Neural-network predictions for known or invented materials:

ML-DFT-r2SCAN run on Au₄Li₂Ca₃ (space group C2/m) finished: dip position in the reflection spectrum = 659 nm